Surrogate-model predictions

compound & symmetry & system & functional & remark & result \\
\hline
zinc-blende ZnSe & F-43m & Re_Zn-V_Se pair & estimated HSE06 & - & E_B (neutral) 0.95 eV \\
zinc-blende GaP & F-43m & nearest-neighbour configuration of a single Ga vacancy and the V_Ga defect & ML-predicted HSE06 & shallow levels aren't counted & E(-5/-6) − E_VBM 2.22 eV \\
silicon & - & Mg on Si's site next to N on Si's site & ML-predicted HSE06 & shallow levels aren't counted & transition level above valence band (0/-1) 0.31 eV \\
wurtzite GaN & - & Nb substituting for Ga with Se at a site normally held by N as its nearest neighbour & estimated HSE06 & - & pair binding energy (Nb_Ga(+1) + Se_N(+1) → Nb_Ga–Se_N(+2)) -0.34 eV \\
monoclinic HfO2 & - & 1NN complex of substitutional Zr on the Hf site with Te on the O sublattice & estimated HSE06 & shallow levels aren't counted & energy of the 0/-1 transition above the valence band top 5.3 eV \\
GeO2 & P42/mnm & -5 state of Lu_Ge + V_Ge complex, rutile & ML-predicted r2SCAN & - & kinetic barrier to long-range diffusion 2.71 eV \\
tetragonal SrTiO3 & - & Al_Ti-Cu_Ti complex & estimated HSE06 & - & complex binding energy for total charge 0 0.54 eV \\
β-Ga2O3 & - & nearest-neighbour pair of P at a site normally held by Ga and Si at a site normally held by Ga & surrogate HSE06 & - & binding energy (Fermi level at mid-gap) -0.48 eV \\
In2O3 & Ia-3 & vacancy-assisted Sb on In sites (with V_In), q = -1, bixbyite & surrogate r2SCAN & - & kinetic barrier to long-range diffusion 2.49 eV \\
theta-Al2O3 & - & Ga substituting for O with one N atom in place of a host O atom as its nearest neighbour & estimated HSE06 & - & pair binding energy at total charge +2 3.39 eV \\
HfSiO4 & I41/amd & Al_Si-V_Hf pair & estimated HSE06 & - & binding energy (attraction positive) for Al_Si(-1) + v_Hf(-2) → Al_Si–v_Hf(-3) -0.16 eV \\
monoclinic ZrO2 & P21/c & complex of boron replacing a zirconium atom and a tungsten atom occupying a zirconium site & ML-estimated HSE06 & shallow levels aren't counted & position of the -1/-2 level above the VBM 4.88 eV \\